Estimates for ideal, clean interfaces

Fm-3m RbF(100) covered by I41md TaP(001)
functional: surrogate r2SCAN+rVV10
remark: this method failed a lab check: work of separation
work of separation: 0.73 J/m²

P-3m1 SrZn2As2(10-11) covered by Cmcm TiSi2(001)
functional: surrogate r2SCAN+rVV10
remark: this method failed a lab check: work of separation
work of separation: 1.01 J/m²

R-3m Ba2NF(01-12) covered by P63/mcm Hf5Si3(0001)
functional: surrogate r2SCAN+rVV10
remark: this method failed a lab check: work of separation
work of separation: 1.84 J/m²

P-3m1 NiTe2(0001) covered by P63/mmc Sm(0001)
functional: surrogate r2SCAN+rVV10
work of separation: 2.27 J/m²

Pnma LaGaO3(001) on Fd-3m La2Zr2O7(110)
functional: surrogate r2SCAN+rVV10
work of separation: 0.97 J/m²

R-3 BaSnF6(01-12) covered by P4/nmm Ba2OTe(001)
functional: surrogate r2SCAN+rVV10
work of separation: 0.4 J/m²

Ibam SiSe2(010) covered by Fm-3m Ac(100)
functional: surrogate r2SCAN+rVV10
remark: this method failed a lab check: work of separation
work of separation: 1.22 J/m²

I41md NbAs(001) covered by C2/m TaAs2(10-1)
functional: surrogate r2SCAN+rVV10
work of separation: 3.31 J/m²

Pmn21 Te2SO7(010) covered by Fm-3m NbN(100)
functional: surrogate r2SCAN+rVV10
remark: this method failed a lab check: work of separation
work of separation: 0.9 J/m²

I-42d CuAlTe2(110) covered by P-31m Ta2N(11-2-1)
functional: surrogate r2SCAN+rVV10
remark: this method failed a lab check: work of separation
work of separation: 1.99 J/m²

R-3c Fe2O3(0001) covered by Fm-3m Pt(111)
functional: surrogate r2SCAN+rVV10
remark: this method failed a lab check: work of separation
work of separation: 1.9 J/m²

P-6m2 InSe(0001) covered by Cmcm BaZnOS(011)
functional: surrogate r2SCAN+rVV10
work of separation: 0.35 J/m²

Cmc21 Ca3Ti2O7(100) on P-4m2 InGaP2(001) [zincblende (100)]
functional: surrogate r2SCAN+rVV10
work of separation: 1.23 J/m²

Fd-3m ZrW2(110) on R-3m Ti5Al2C3(0001)
functional: surrogate r2SCAN+rVV10
work of separation: 4.45 J/m²

CuPd(110) on Ta-ended Ta2N(10−11) (ε-Fe2N structure)
functional: surrogate r2SCAN+rVV10
remark: this method has passed no lab check, and failed one on pairs that react
work of separation: 4.47 J/m²

Pm-3m BaSnO3(110) covered by I41md NbP(101)
functional: surrogate r2SCAN+rVV10
remark: this method failed a lab check: work of separation
work of separation: 2.58 J/m²

I41/amd CaCrO4(101) covered by Pm-3m YAg(100)
functional: surrogate r2SCAN+rVV10
remark: this method failed a lab check: work of separation
work of separation: 3.73 J/m²

F-43m ZnS(111)A covered by R-3 YI3(0001)
functional: surrogate r2SCAN+rVV10
work of separation: 0.48 J/m²

Rh(111) on Ga2O3(11−20) (corundum structure)
functional: surrogate r2SCAN+rVV10
remark: this method failed a lab check: a work of adhesion's change between two substrates
work of separation: 1.75 J/m²

I4/mmm TiAl3(001) on P63/mmc TiSe(10-10)
functional: surrogate r2SCAN+rVV10
work of separation: 1.78 J/m²

V(110) on BN(110) (zinc blende structure)
functional: surrogate r2SCAN+rVV10
remark: this method failed its lab check
work of separation: 3.52 J/m²

Sr(111)/S-terminated Ti2SC(0001) interface
functional: surrogate r2SCAN+rVV10
remark: this method has passed no lab check, and failed one on pairs that react
work of separation: 2.36 J/m²

Pm-3m RuAl(100) covered by Fm-3m NiSi2(111)
functional: surrogate r2SCAN+rVV10
work of separation: 5.41 J/m²

Pnma GdScO3(110) covered by P63/mmc Ta4AlC3(0001)
functional: surrogate r2SCAN+rVV10
remark: this method failed a lab check: work of separation
work of separation: 2.16 J/m²

Fm-3m ZrC(100) covered by P6/mmm YSi2(10-10)
functional: surrogate r2SCAN+rVV10
work of separation: 2.4 J/m²

Pm-3m TiRu(110) covered by P63/mmc Zr3Al3C5(0001)
functional: surrogate r2SCAN+rVV10
work of separation: 3.3 J/m²

I41/a BaWO4(001) covered by I-4 Cu2ZnSnSe4(100)
functional: surrogate r2SCAN+rVV10
work of separation: 0.33 J/m²

P-3m1 CaI2(0001) covered by Pnma Cr3C(010)
functional: surrogate r2SCAN+rVV10
remark: this method failed a lab check: work of separation
work of separation: 0.38 J/m²

R-3m KLaO2(10-14) covered by F-43m BP(110)
functional: surrogate r2SCAN+rVV10
work of separation: 0.61 J/m²

Fm-3m Pt(100) covered by Pnma HfSi(001)
functional: surrogate r2SCAN+rVV10
work of separation: 4.99 J/m²

Pm-3m PdCu3(100) on Fd-3m Bi2Sn2O7(110)
functional: surrogate r2SCAN+rVV10
remark: this method failed a lab check: work of separation
work of separation: 0.91 J/m²

R-3m YOF(01-12) covered by P-3m1 Mg3Sb2(0001)
functional: surrogate r2SCAN+rVV10
work of separation: 1 J/m²